Estimates for ideal, clean interfaces

## hexagonal V2GaC(0001) on a cubic YAg(111) substrate
surrogate r2SCAN+rVV10 results
ideal work of separation: 3.1 J/m^2

## Fm-3m TbTe(100) on P6/mmm YCu5(0001)
surrogate r2SCAN+rVV10 results
ideal work of separation: 1.6 J/m^2

## orthorhombic BeAl2O4(101) on an orthorhombic Ta3N5(110) substrate
surrogate r2SCAN+rVV10 results
ideal work of separation: 2.04 J/m^2

## orthorhombic FeAl6(100) on a monoclinic CuAl(11-2) substrate
surrogate r2SCAN+rVV10 results
ideal work of separation: 2.92 J/m^2